Machine-learning estimates, not calculations

Ir2Si(001) covered by Nd(0001) was studied in ML-estimated r2SCAN+rVV10, where its work of interfacial separation equals 3.96 J m⁻².
Within ML-estimated r2SCAN+rVV10, Ta2C(01-11) covered by RhTe(10-11) is found to have a work of interfacial separation of 2.59 J m⁻².
Within ML-estimated r2SCAN+rVV10, Co2Si(001) covered by MnAl(201) is found to have a work of interfacial separation of 3.76 J m⁻².
Zr3Te(100) covered by NbIr3(100) was studied in ML-estimated r2SCAN+rVV10, where its work of interfacial separation equals 4.65 J m⁻².
Im-3m K(110) on Cmcm DyCl3(010) was studied in ML-estimated r2SCAN+rVV10 (remark: this method failed a lab check: work of separation), where its work of interfacial separation equals 0.73 J m⁻².
Within ML-estimated r2SCAN+rVV10, Na(100) covered by TiB2(0001) is found to have a work of interfacial separation of 1.79 J m⁻².
Within ML-estimated r2SCAN+rVV10, Nb5Te4(110) covered by Pd(111) is found to have a work of interfacial separation of 2.49 J m⁻².
Within ML-estimated r2SCAN+rVV10, P4/mmm Sr2Nb5O9(001) on P4/nmm PbClF(001) (remark: this method failed a lab check: work of separation) is found to have a work of interfacial separation of 1.01 J m⁻².